ML estimates for known or invented materials

Formula & Symmetry & System & Functional & Remark & Result \\
\hline
I4/mcm Ta2B(101) on R3m InSe(0001) & - & - & ML-r2SCAN+rVV10 with HSE06 band edges & this method failed a lab check & electron barrier 0.62 eV \\
Al(110)–ML WSSe (S side down) interface & - & - & ML-r2SCAN+rVV10 with HSE06 band edges & this method failed a lab check & electron barrier 0.31 eV \\
Fe8Pt2Nb & #12 & - & ML-r2SCAN meta-GGA & - & predicted band gap 0.00 eV \\
Sn2SO & #11 & - & ML-r2SCAN meta-GGA & - & predicted band gap 1.16 eV \\
SnIrBr5 & #4 & - & ML-r2SCAN meta-GGA & without LO-TO splitting & highest zone-center phonon 244 cm-1 \\
Li2BaSiO4 & P-1 & - & ML-r2SCAN meta-GGA & - & static dielectric constant 10.8 \\
a-Dy0.9Zr0.1O1.55/4H-SiC interface & - & - & ML-r2SCAN with hybrid band edges & a learned potential made the glass; this method failed a lab check; 4f levels left out & electron barrier -0.14 eV \\
LaPdBi2 & #129 & Pd and Bi on each other's sites, charge: 0 & ML-r2SCAN meta-GGA & - & energy to exchange two nearby atoms 1.87 eV \\
orthorhombic SrCaSn(001) covered by cubic TmMg(110) & - & - & ML-r2SCAN+rVV10 & this method failed a lab check & work of separation 1.24 J/m² \\
N16H8O8Th & #15 & - & ML-r2SCAN+rVV10 & - & electron effective mass 20.0 m_e \\
molybdenum mononitride & #221 & - & ML-r2SCAN meta-GGA & - & resistivity at 300 K 22.2 μΩ cm \\
CdBiAlO5 & #1 & - & ML-HSE06 hybrid DFT & - & electronic permittivity 4.23 \\
monolayer ZrS3 on W(111) & - & - & ML-r2SCAN+rVV10 with HSE06 band edges & this method failed a lab check & electron barrier 0.01 eV \\
TaCrS2 & R-3m & - & ML-DFT (PBEsol) & - & bulk modulus 141 GPa \\
Zn2Cd2Te3S & C2/c & - & ML-r2SCAN meta-GGA & - & electronic permittivity by r2SCAN 7.29 \\
TaAsPtSe7 & #67 & - & ML-r2SCAN+D4 & - & predicted band gap 0.00 eV \\
cubic RbF(100) covered by cubic LaZn(110) & - & - & ML-r2SCAN+rVV10 & this method failed a lab check & work of separation 0.52 J/m² \\
Y5Ge2P2 & Cmce & (110) surface & ML-r2SCAN+rVV10 & - & work function 3.19 eV \\
rhombohedral InSe(0001) covered by tetragonal ZrAl3(001), fit 2 & - & - & ML-r2SCAN+rVV10 & this method failed a lab check & work of separation 0.87 J/m² \\
Cd2PtO4 & #148 & - & ML-HSE06 hybrid DFT & - & formation energy -0.86 eV/atom \\
monoclinic TiS3(001) covered by monoclinic NbSb2(001) & - & - & ML-r2SCAN+rVV10 & this method failed a lab check & work of separation 1.93 J/m² \\
ScGa7Co2B2C2 & Fmm2 & - & ML-r2SCAN, quasi-harmonic to first order & - & mean linear thermal expansion at 300 K by r2SCAN 10.0 10⁻⁶/K \\
Zr3Ga4Si5Ag6 & #8 & - & ML-r2SCAN meta-GGA & - & plasma frequency 3.29 eV \\
amorphous H27Hf37N36 (density 2.450 g/cm³) & - & - & ML-r2SCAN+rVV10 & a learned potential made the glass & formation energy -1.41 eV/atom \\
Ag2CuPS4 & #31 & - & ML-r2SCAN and r2SCAN+rVV10 & - & static dielectric constant 9.4 \\
Na3Cr2WS6 & #12 & - & ML-HSE06 hybrid DFT & - & predicted band gap 1.11 eV \\
FrAuS5 & Ibam & - & ML-r2SCAN meta-GGA & - & hole mass 2.75 m_e \\
Ca4SiAs4 & #137 & - & ML-r2SCAN+rVV10 & - & electron effective mass 0.52 m_e \\
Ti3BeMo2P6S3O36 & #161 & - & ML-r2SCAN meta-GGA & - & electron effective mass 15.9 m_e \\
film of hexagonal GaN(11-20) on trigonal Pd3P2S8(0001) & - & - & ML-r2SCAN+rVV10 with HSE06 band edges & - & valence offset (film less substrate) 1.05 eV \\
amorphous AlSrSiOxNy (Al:Sr:Si = 72:17:11, O:N = 53:47) & - & - & ML-r2SCAN+rVV10 & a learned potential made the glass & formation energy -2.29 eV/atom \\
AgFeO(SeO3) & P21/c & - & ML-r2SCAN+U & - & bulk modulus 75 GPa \\